Surrogate-model predictions

NbIr(110) [P4/mmm] grown on SrUO4(01-12) [R-3m]
functional: ML-predicted r²SCAN+rVV10
remark: this method failed a lab check: work of separation
work of separation: 2.25 J m⁻²

LaGa2(0001) [P6/mmm] grown on La2Pd2O5(110) [P4_2/m]
functional: ML-predicted r²SCAN+rVV10
remark: this method failed a lab check: work of separation
work of separation: 3.4 J m⁻²

Fm-3m LiI(110) on Pn-3m Cu2O(111)
functional: ML-predicted r²SCAN+rVV10
work of separation: 0.87 J m⁻²

MnSe(100) [Fm-3m] grown on Sr4As2O(001) [I4/mmm]
functional: ML-predicted r²SCAN+rVV10
work of separation: 0.79 J m⁻²

Ta5B6(010) [Cmmm] grown on ZnSe2(100) [Pa-3]
functional: ML-predicted r²SCAN+rVV10
remark: this method failed a lab check: work of separation
work of separation: 2.15 J m⁻²

Bi(0001) on TiO2(110) (rutile structure)
functional: ML-predicted r²SCAN+rVV10
remark: this method failed a lab check: a work of adhesion's change between two substrates
work of separation: 0.5 J m⁻²

Y2BiO2(103) [I4/mmm] grown on Th(100) [Fm-3m]
functional: ML-predicted r²SCAN+rVV10
work of separation: 1.63 J m⁻²

MgAl2O4(110) [Fd-3m] grown on YPtSb(110) [F-43m]
functional: ML-predicted r²SCAN+rVV10
work of separation: 1.2 J m⁻²

FeNi3(100) [Pm-3m] grown on NbSi2(10-11) [P6_222]
functional: ML-predicted r²SCAN+rVV10
work of separation: 4.85 J m⁻²

Ta(111) [Im-3m] grown on KZnF3(100) [Pm-3m]
functional: ML-predicted r²SCAN+rVV10
remark: this method failed a lab check: work of separation
work of separation: 2.48 J m⁻²

I41/amd Sn(101) on R-3m SrUO4(01-12)
functional: ML-predicted r²SCAN+rVV10
remark: this method failed a lab check: work of separation
work of separation: 0.9 J m⁻²

Pa-3 PdAs2(110) on I-4 Ni3P(110)
functional: ML-predicted r²SCAN+rVV10
work of separation: 2.01 J m⁻²

Fm-3m Rb2Se(110) on P41212 SiO2(100)
functional: ML-predicted r²SCAN+rVV10
work of separation: 1.6 J m⁻²

Au(001)–tetragonal zirconia-type HfO2(101) interface
functional: ML-predicted r²SCAN+rVV10
remark: this method failed a lab check: a work of adhesion's change between two substrates
work of separation: 0.82 J m⁻²

R32 Ni3S2(10-11) on P-43m Cu3TaS4(100)
functional: ML-predicted r²SCAN+rVV10
remark: this method failed a lab check: work of separation
work of separation: 1.15 J m⁻²

MnIr(112) [P4/mmm] grown on BaAg2(121) [Imma]
functional: ML-predicted r²SCAN+rVV10
work of separation: 2.29 J m⁻²